formula, symmetry, theory, average speed of sound [km s⁻¹]
ZnBi3TeS8, C2/m, ML-r²SCAN, 1.74